Surrogate-model predictions

At the estimated HSE06 level, the 1NN complex of a vacancy on the Hf sublattice with one As atom in place of a host Hf atom in monoclinic HfO2 (remark: shallow levels aren't counted) shows a transition level above valence band (+1/0) of 1.51 eV.